{"formula": "monoclinic Na3Rh3Br8Cl4", "sg": "P21", "xc": "ML-r2SCAN+rVV10 shifted to the HSE06 gap", "E_onset (direct absorption, α = 1/μm) [eV]": 2.6}
{"formula": "tetragonal In2MnCl5", "sg": "I4mm", "xc": "ML-r2SCAN+U+rVV10 shifted to the HSE06 gap", "E_onset (direct absorption, α = 1/μm) [eV]": 2.4}
{"formula": "Ca5Se4S", "sg": "I4/mmm", "xc": "ML-r2SCAN+rVV10 shifted to the HSE06 gap", "E_onset (direct absorption, α = 1/μm) [eV]": 3.9}
{"formula": "monoclinic C10H8I4O6Pb", "sg": "C2/c", "xc": "ML-r2SCAN+rVV10 shifted to the HSE06 gap", "E_onset (direct absorption, α = 1/μm) [eV]": 3.5}
{"formula": "trigonal SrZnVF6", "sg": "P312", "xc": "ML-r2SCAN+U shifted to the HSE06 gap", "E_onset (direct absorption, α = 1/μm) [eV]": 5.7}
{"formula": "triclinic C12H11NO2As", "sg": "P-1", "xc": "ML-r2SCAN+rVV10 shifted to the HSE06 gap", "E_onset (direct absorption, α = 1/μm) [eV]": 4.2}
{"formula": "triclinic C26H42Br4Al4O", "sg": "P-1", "xc": "ML-r2SCAN+rVV10 shifted to the HSE06 gap", "E_onset (direct absorption, α = 1/μm) [eV]": 4.7}
{"formula": "trigonal Ga2SnF8", "sg": "P-3m1", "xc": "ML-r2SCAN shifted to the HSE06 gap", "E_onset (direct absorption, α = 1/μm) [eV]": 4.9}